Predictions of a model fitted to DFT for real and hypothetical materials (not simulated directly)

crystal	symmetry	method	predicted bandgap energy [eV]
Sc4Mo3WBr4O16	C2/m	ML-DFT (r2SCAN)	2.1
Mg2TlF6	P42/mnm	ML-r2SCAN+U	1.0